ML-DFT-r2SCAN predicts that tetragonal Se2CaW (P4/mmm) has a predicted E_g of 0.00 eV. ML-DFT-r2SCAN gives largely disordered Cd3Al on amorphous SiO2 (remark: a learned potential made the glass) an ideal work of separation with unrelaxed surfaces of 0.32 J/m2.